# Machine-learning estimates for materials that may not exist

| crystal | theory | unrelaxed separation energy per unit area [J/m²] |
|---|---|---|
| ZrTe<sub>2</sub>/InSe monolayer | ML-r2SCAN+rVV10 | 0.26 |
| Cd(0001)/Bi<sub>2</sub>Te<sub>3</sub> monolayer | ML-r2SCAN+rVV10 | 0.47 |
| Ru(10-11)/phosphorene monolayer | ML-r2SCAN+rVV10 | 4.95 |
| PtTe<sub>2</sub>/WSSe monolayer (Se side down) | ML-r2SCAN+rVV10 | 0.28 |
| Sn(100)/GaS monolayer | ML-r2SCAN+rVV10 | 0.30 |
| TiC(100)/α-In<sub>2</sub>Se<sub>3</sub> monolayer (tetrahedral In down) | ML-r2SCAN+rVV10 | 0.34 |
| Zr(0001)/HfS<sub>2</sub> monolayer | ML-r2SCAN+rVV10 | 2.89 |
| monolayer MoSe2 on IrO2(110) | ML-r2SCAN+rVV10 | 0.51 |
| monolayer PtS2 on HfTe2 | ML-r2SCAN+rVV10 | 0.24 |
| Co(10-10)/PtSe<sub>2</sub> monolayer | ML-r2SCAN+rVV10 | 1.63 |
| TiN(100)/ZrS<sub>3</sub> monolayer | ML-r2SCAN+rVV10 | 1.31 |
| As(01-12)/phosphorene monolayer | ML-r2SCAN+rVV10 | 0.39 |
| Ta<sub>2</sub>Se/WS<sub>2</sub> monolayer | ML-r2SCAN+rVV10 | 0.34 |
| Sb(0001)/SnS<sub>2</sub> monolayer | ML-r2SCAN+rVV10 | 0.28 |
| monolayer α-In2Se3 (tetrahedral In down) on Ta2Se | ML-r2SCAN+rVV10 | 0.31 |
| monolayer HfS2 on PtTe2 | ML-r2SCAN+rVV10 | 0.27 |